Learned estimates of DFT results for known or invented materials (not simulated directly):

When Pd3Sb2S8 (P-3m1) is calculated with ML-HSE06, the electronic permittivity is 7.0.
When La13Ge6AsS31 (Pmmm) is calculated with ML-r²SCAN and r²SCAN+rVV10, the electronic permittivity is 6.8.
When KMg4(PO4)3 (P-1) is calculated with ML-HSE06, the electronic permittivity is 2.5.
When RbNaReH9 (Pnma) is calculated with ML-r²SCAN, the electronic permittivity is 2.8.
When indium fluoride (Fd-3m) is calculated with ML-HSE06, the electronic permittivity is 1.9.
We ran ML-HSE06 on Na2SiP2 (Ibam) and found that its electronic permittivity is 6.0.
When Rb2ZnSnS4 (I-4) is calculated with ML-r²SCAN, the electronic permittivity by r2SCAN is 4.2.
We ran ML-r²SCAN on Cu2ZnSiSeS3 (Cm) and found that its electronic permittivity is 7.1.